Estimates for ideal, clean interfaces

compound	theory	remark	W_sep [J/m2]
cubic Na(110) grown on orthorhombic SrHfO3(010)	ML-r2SCAN+rVV10	this method failed a lab check: work of separation	0.75
Pm-3m K3OI(110) on Fm-3m BaF2(110)	ML-r2SCAN+rVV10	-	0.56